Formula, Space group, Case, Method, Remark, Result
MgGe2C4, P61, -, ML-r2SCAN meta-GGA, -, bulk modulus K 116 GPa
P63/mmc Er(0001) on C2/c YNbO4(010), -, -, ML-r2SCAN+rVV10 with HSE06 band edges, this method failed a lab check; 4f levels left out, electron injection barrier 0.6 eV
Ta6Hg10Os3Pd7, Pmm2, -, ML-r2SCAN meta-GGA, -, ΔHf -0.1 eV per atom
SrCl2O4 in bilayer form, -, -, ML-r2SCAN+rVV10, this method failed a lab check, work of separation 0.32 J/m^2
CsCaSb, P-6m2, -, ML-r2SCAN+rVV10, -, bulk modulus K 20 GPa
Ni2Ge–GaN (10-10) interface, -, -, ML-r2SCAN with HSE06 band edges, this method failed a lab check, electron injection barrier 1.1 eV
Cd (0001) in contact with LaInO3 (100) (orthorhombic perovskite type), -, -, ML-r2SCAN+rVV10 with HSE06 band edges, -, electron injection barrier 1.3 eV
GdGaO3 (100) (Pnma)/CaBr2 (010) (Pnnm) interface, -, -, ML-r2SCAN+rVV10, this method failed a lab check, work of separation 0.9 J/m^2
Au (001) in contact with La2SiO5 (100) (X1 oxyorthosilicate type), -, -, ML-r2SCAN+rVV10 with HSE06 band edges, -, electron injection barrier 3.6 eV
Zr3AgN(111), Cmcm, -, ML-r2SCAN meta-GGA, -, WF 3.7 eV
Ba2InSi2, C2/m, -, ML-r2SCAN meta-GGA, -, intraband plasma frequency 2.0 eV
HfTa5Nb4C5, P212121, -, ML-DFT (PBEsol), -, ΔHf -0.6 eV per atom
HfZn3Co4, Im-3m, -, ML-r2SCAN meta-GGA, -, bulk modulus K 142 GPa
amorphous La39Hf36Al25 oxide, -, -, ML-r2SCAN+rVV10, a learned potential made the glass, ρ 6.8 g/cm³
Au (111) in contact with V-terminated V2AlC (0001) (211 MAX type), -, -, ML-r2SCAN+rVV10, this method failed a lab check, work of separation 4.2 J/m^2
amorphous Al40As43Se17, -, -, ML-r2SCAN+rVV10, a learned potential made the glass, formation energy relative to the pure elements -0.6 eV per atom
Ag7CuBi8Se8S8, P1, -, ML-DD-r2SCANH with spin-orbit coupling, -, predicted bandgap energy 0.8 eV
Mg2Al10Fe8Ag2Sn, R3m, (0001) surface, ML-r2SCAN meta-GGA, -, WF 4.1 eV
Li4Be3O5, Imm2, temperature: 300, ML-r2SCAN meta-GGA, -, "isotopically pure average lattice thermal conductivity at 300 K (r2SCAN, BTE) 24 W/m-K"
ZnSnP2 (zinc tin phosphide), P1, "(10-1)-oriented surface, from the bulk band edges", ML-r2SCAN+rVV10, -, ionization potential 5.2 eV
ZrN (100) (Fm-3m)/MgSe (100) (Fm-3m) interface, -, -, ML-r2SCAN+rVV10, this method failed a lab check, work of separation 0.8 J/m^2
Ge5Pb5Se2O8, C2/m, (11-1) surface, ML-r2SCAN+rVV10, -, ionization potential 4.6 eV
In0.3125Al0.6875As/GaAs0.625Sb0.375 on ZnTe(001), -, -, ML-HSE06 + SOC, this method failed a lab check, ΔEc (second layer relative to the first layer) -0.5 eV
Ba3Zn3W2N8, P-42c, -, ML-r2SCAN meta-GGA, -, total (electronic + ionic) dielectric constant 16
RaMg3GeN4, Cm, -, ML-r2SCAN meta-GGA, -, hole effective mass mp* 1.8 m_e
NbMo14Al, Cmmm, (010) surface, ML-DFT (PBEsol), -, WF 4.7 eV
AlMnBiO5, C2/c, -, ML-r2SCAN+U, -, predicted bandgap energy 1.1 eV
ZrNi3–F-terminated diamond (001) interface, -, -, ML-r2SCAN with HSE06 band edges, this method failed a lab check, electron injection barrier 0.8 eV
Y5ThW2O13Br5, P-1, (100) surface, ML-r2SCAN+rVV10, -, ionization potential 7.2 eV
"β-Al1.25In0.5Ga0.25O3/β-In0.5Al1.5O3, pseudomorphic on β-Al0.5Ga1.5O3(−201)", -, -, an ML model of a dielectric-dependent hybrid + SOC, this method failed a lab check, ΔEv (first layer relative to the second layer) 0.2 eV
amorphous As–Te (10 at.% As and 90 at.% Te), -, -, ML-r2SCAN+D3, a learned potential made the glass, energy of formation (E_form) 0.1 eV per atom
"In0.0625Al0.5625Ga0.375As/Ga0.1875Al0.8125Sb, pseudomorphic on GaSb(001)", -, -, ML-HSE06 + SOC, this method failed a lab check, ΔEc (second layer relative to the first layer) 0.7 eV